Q: What does ML-r²SCAN+rVV10 give for AlTlTe (R-3m)?
A: The shear modulus is 12.6 GPa.

Q: What does ML-DFT-r2SCAN give for BeHfP₂ (I-42d) (evaluated at temperature T = 300 K)?
A: The isotopically pure lattice thermal conductivity is 19.3 W/(m K).

Task: estimate the ML-r²SCAN+D4 result for BaSc₂Se₃Te(100) (Pna2₁).
Answer: ionization energy 4.48 eV

Q: What does ML-DFT-r2SCAN give for melt-quenched amorphous yttrium-antimony-tellurium-selenium (20 at.% Y, 23 at.% Sb, 25 at.% Te and 32 at.% Se) (remark: a learned potential made the glass)?
A: The static dielectric constant is 28.9.

Q: What does ML-r²SCAN+rVV10 give for P63/mmc MnBi(10-10) on Fm-3m TiC(100) (remark: this method failed a lab check)?
A: The work of separation is 1.12 J/m².

Task: estimate the ML-r²SCAN with hybrid band edges result for a-Be₂Y₂O₅/Ga₂AsP (remark: a learned potential made the glass; this method failed a lab check).
Answer: electron barrier 1.97 eV

Q: What does ML-r²SCAN with HSE06's shift give for melt-quenched amorphous niobium-germanium-phosphorus-selenium (37 at.% Nb, 14 at.% Ge, 19 at.% P and 30 at.% Se) (remark: a learned potential made the glass; this method failed a lab check)?
A: The estimated Tauc gap is 1.97 eV.

Task: estimate the ML-HSE06 with spin–orbit coupling result for the SiSn (Sn fraction 0.0625)–InP heterointerface on a (110) Si substrate (remark: this method failed a lab check).
Answer: electron barrier from the first layer into the second 0.02 eV

Task: estimate the ML-r²SCAN+rVV10 result for a cubic AlP(110)/tetragonal AgInS₂(101) stack (remark: this method failed a lab check).
Answer: work of separation 0.93 J/m²

Q: What does ML-r²SCAN with HSE06 band edges give for Si(001) with a ScIr overlayer (remark: this method failed a lab check)?
A: The electron barrier is 0.21 eV.

Task: estimate the ML-HSE06 with spin–orbit coupling result for the Al₀.₀₆₂₅Ga₀.₉₃₇₅As₀.₅₆₂₅Sb₀.₄₃₇₅–In₀.₃₁₂₅Al₀.₃₁₂₅Ga₀.₃₇₅As heterointerface on a (001) GaAs substrate (remark: this method failed a lab check).
Answer: electron barrier from the first layer into the second -0.18 eV

Q: What does ML-DFT-HSE06 give for substitutional As on the Se site (As(Se)) in BiCu₂LaO₂Se₂ (P4mm) (remark: further charges may be stable)?
A: The transition level above valence band (0/-1) is 0.27 eV.

Q: What does ML-DFT-r2SCAN give for AlGaNa₄O₁₀Ta₂ (Cc)?
A: The shear modulus is 70 GPa.

Q: What does ML-DFT-r2SCAN give for Ni₂Se₃Zn(02-21) (P-3m1)?
A: The work function is 5.29 eV.

Q: What does ML-rev-vdW-DF2 give for Hf₅In₆LaY₄ (C2/m)?
A: The energy of formation is -0.32 eV/atom.

Q: What does ML-DFT-r2SCAN give for CaCuS₂SeY(150) (Cmcm) (from the bulk band edges)?
A: The ionization energy is 5.14 eV.

Q: What does ML-r²SCAN+rVV10 give for CsEuPoS₉Ta₂ (P2₁2₁2₁)?
A: The mean electron mass is 13.7 m_e.

Task: estimate the ML-r²SCAN+rVV10 result for Cu₂Hf₃Sb₂Se₈ (C2/m).
Answer: mean electron mass 0.44 m_e

Task: estimate the ML-r²SCAN+U result for Ga₂InLaO₈ (P-3m1).
Answer: mean electron mass 0.79 m_e

Q: What does ML-r²SCAN+rVV10 give for S₄UY (Cc)?
A: The estimated band gap is 0.76 eV.

Q: What does an ML model of a dielectric-dependent hybrid with spin–orbit coupling give for the β-Al₀.₇₅In₀.₂₅GaO₃–β-AlGaO₃ heterointerface on a (−201) β-Al₀.₂₅Ga₁.₇₅O₃ substrate (remark: this method failed a lab check)?
A: The hole barrier from the first layer into the second is 0.26 eV.

Task: estimate the ML-r²SCAN with HSE06 band edges result for substitutional S on the O site (S(O)) in AuLaO₃ (P2₁/c) (optimal growth conditions for forming the defect) (remark: further charges may be stable).
Answer: formation energy with Fermi level in mid gap 4.92 eV

Q: What does ML-r²SCAN+rVV10 with HSE06 band edges give for a rhombohedral NaTlO₂(10-14)/tetragonal SrZnF₄(001) heterostructure?
A: The valence offset (film less substrate) is 2.96 eV.

Q: What does ML-DFT-HSE06 give for SnSr₃Te₅ (P42₁2)?
A: The estimated band gap is 1.01 eV.